# ML estimates for known or invented materials

Within ML-r2SCAN+rVV10, amorphous silicon barium oxynitride (Si₀.₇₅Ba₀.₂₅O₁.₂₉₅N₀.₃₀₄) (remark: a learned potential made the glass) is found to have a Young's modulus E of 71 GPa. Within ML-DFT (r2SCAN), nickel-tungsten amorphous alloy (80 at.% Ni and 20 at.% W) (remark: a learned potential made the glass; the modulus is about 15% above a fully relaxed glass's) is found to have a Young's modulus E of 152 GPa. a-O₀.₄₄Te₀.₃B₀.₂₆ was studied in ML-r2SCAN+rVV10 (remark: a learned potential made the glass), where its Young's modulus E equals 29.9 GPa. a-Ga₀.₄₉Bi₀.₄₄Ba₀.₀₇Ox was studied in ML-r2SCAN+rVV10 (remark: a learned potential made the glass), where its Young's modulus E equals 56 GPa. Within ML-r2SCAN+rVV10, a-Te₀.₇Nb₀.₁₆Si₀.₁₁Se₀.₀₃ (remark: a learned potential made the glass) is found to have a Young's modulus E of 21.9 GPa. Within ML-r2SCAN+rVV10, amorphous Si47As14Se39 (remark: a learned potential made the glass) is found to have a Young's modulus E of 34.1 GPa. Within ML-r2SCAN+rVV10, a-Si₀.₄₇Se₀.₂₃Te₀.₂Ge₀.₁ (remark: a learned potential made the glass) is found to have a Young's modulus E of 38.1 GPa. amorphous niobium magnesium boron oxynitride (Nb₀.₇Mg₀.₂₈B₀.₀₂O₁.₀₃N₀.₆₈₇) was studied in ML-r2SCAN+rVV10 (remark: a learned potential made the glass), where its Young's modulus E equals 123 GPa. Within ML-r2SCAN+rVV10, a-Si₀.₇Al₀.₂₃B₀.₀₇Ox (remark: a learned potential made the glass) is found to have a Young's modulus E of 70 GPa. amorphous indium tin oxide (In₀.₈₁Sn₀.₁₉O₁.₅₉₅) was studied in ML-r2SCAN+rVV10 (remark: a learned potential made the glass), where its Young's modulus E equals 112 GPa. amorphous Co73Nb15Sr12 was studied in ML-DFT (r2SCAN) (remark: a learned potential made the glass; the modulus is about 15% above a fully relaxed glass's), where its Young's modulus E equals 88 GPa. Within ML-r2SCAN+rVV10, a-Ti₀.₇₆Nb₀.₂Mg₀.₀₄Ox (remark: a learned potential made the glass) is found to have a Young's modulus E of 112 GPa. a-Al₀.₈₅Nb₀.₀₈Ti₀.₀₇Ox was studied in ML-r2SCAN+rVV10 (remark: a learned potential made the glass), where its Young's modulus E equals 155 GPa. amorphous tin-selenium (30 at.% Sn and 70 at.% Se) was studied in ML-r2SCAN+rVV10 (remark: a learned potential made the glass), where its Young's modulus E equals 21.3 GPa. Within ML-DFT (r2SCAN), Zr₀.₇₁Co₀.₂₉ amorphous alloy (remark: a learned potential made the glass; the modulus is about 15% above a fully relaxed glass's) is found to have a Young's modulus E of 73 GPa. Within ML-r2SCAN+rVV10, a-Te₀.₆₂Al₀.₃₈Ox (remark: a learned potential made the glass) is found to have a Young's modulus E of 58 GPa. Within ML-r2SCAN+rVV10, a-Si₀.₄₇Al₀.₃₆S₀.₁₇ (remark: a learned potential made the glass) is found to have a Young's modulus E of 88 GPa. amorphous Ge49Zn27W21Sn3 oxide was studied in ML-r2SCAN+rVV10 (remark: a learned potential made the glass), where its Young's modulus E equals 54 GPa. amorphous silicon strontium boron oxynitride (Si₀.₅₉Sr₀.₂₄B₀.₁₇O₀.₉₂₇N₀.₄₉₉) was studied in ML-r2SCAN+rVV10 (remark: a learned potential made the glass), where its Young's modulus E equals 82 GPa. a-La₀.₅₅Zr₀.₃₁Al₀.₁₄Ox was studied in ML-r2SCAN+rVV10 (remark: a learned potential made the glass), where its Young's modulus E equals 98 GPa. Within ML-r2SCAN+rVV10, a-Te₀.₃₉Na₀.₃₁Ge₀.₃Ox (remark: a learned potential made the glass) is found to have a Young's modulus E of 43.9 GPa. Within ML-r2SCAN+rVV10, a-GeTiHfTeOx (Ge:Ti:Hf:Te = 71:13:10:6) (remark: a learned potential made the glass) is found to have a Young's modulus E of 55 GPa. a-BCH (atomic ratio B:C:H = 12:74:14, mass density 2.053 g cm⁻³) was studied in ML-r2SCAN+rVV10 (remark: a learned potential made the glass), where its Young's modulus E equals 214 GPa. a-Se₀.₄₂Si₀.₃₆Ge₀.₁₇Te₀.₀₅ was studied in ML-r2SCAN+rVV10 (remark: a learned potential made the glass), where its Young's modulus E equals 32.8 GPa.